Approximate values from a learned model for real and hypothetical materials.

Task: estimate the ML-r2SCAN shifted to the HSE06 gap result for orthorhombic ThV$_{2}$O$_{6}$(SeO$_{3}$) in Pbcm, no. 57.
Answer: Δn(λ → ∞) 0.087

Q: What does ML-r²SCAN give for orthorhombic ScPt$_{7}$Zn$_{5}$ intermetallic in Imm2, no. 44?
A: The ρ × λ (worst axis) is 21.9 ×10⁻¹⁶ Ω m².

Q: What does ML-r²SCAN give for monoclinic Y$_{2}$Be$_{2}$SiO$_{7}$ in P2$_{1}$, no. 4?
A: The longitudinal piezoelectric d constant maximised over direction is 3.4 pC/N.

Task: estimate the ML-r2SCAN+rVV10 result for Sr6V2FeCo12 in P41.
Answer: maximum on-site magnetic moment 2.75 μ_B

Task: estimate the ML-r²SCAN result for rhombohedral Y$_{2}$SeTe in R3m, no. 160.
Answer: modulus of elasticity 108 GPa

Q: What does ML-r²SCAN give for tetragonal Cs$_{3}$Cu$_{2}$Ni$_{2}$MoSe$_{8}$ in I$\bar{4}$2m, no. 121?
A: The vibrational free energy at 50 K is 22.9 meV per atom.

Q: What does ML-r²SCAN give for monoclinic manganese selenide Mn$_{2}$Se$_{3}$ in C2/m, no. 12?
A: The modulus of elasticity is 66 GPa.

Q: What does ML-r2SCAN+U give for Ni2Cd3Ti(SbTe4)6 in P1?
A: The splitting between the top valence band and the next same-spin band is 0.073 eV.